Every entry in this file is a machine-learned estimate of what the listed functional would return, not a calculated or measured result. Some random noise has been added.

We consider a complex of the W-on-Si substitution and C at an interstitial site at nearest-neighbour separation in SiGe (remark: all defects neutral), for which the surrogate HSE06 defect-pair binding energy is about 2.5 eV.
With surrogate HSE06, the defect-pair binding energy for one Ag atom in an interstitial position directly beside a single Ga atom replacing Si in SiGe, ordered as zinc blende (the real alloy is random) (remark: all defects neutral) is about 1.1 eV.
System: the Zr interstitial and a single Pt interstitial side by side in silicon; functional: surrogate HSE06; neutral binding energy (referenced to the two isolated neutral defects, positive if pairing is favoured): about 1.3 eV.
Based on surrogate HSE06, the interstitial detachment energy (cost of moving the added interstitial far from the cluster, all species neutral) for a monovacancy with three Se substituted in its first shell in germanium after capturing the Cr interstitial is estimated at 1.5 eV.
Based on surrogate HSE06, the incremental binding energy (separate cluster and interstitial minus the combined complex, all neutral) for Si (Fd-3m) containing one S atom in an interstitial position attached to a vacancy decorated with four Be on adjacent substitutional sites is estimated at 5.7 eV.
For reference, the surrogate HSE06 total neutral-cluster binding energy for a single Si3SV defect in germanium is about 1.6 eV.
